- crystalline Zr3WN4 on amorphous HfSiO4 with 4.5 O/nm² between them: ML-r2SCAN meta-GGA (remark: a learned potential made the glass) unrelaxed work of separation 3.46 J/m²
- W3Cu deposited on a-HfO2, with 7 O/nm² at the interface: ML-r2SCAN meta-GGA (remark: a learned potential made the glass) unrelaxed work of separation 2.78 J/m²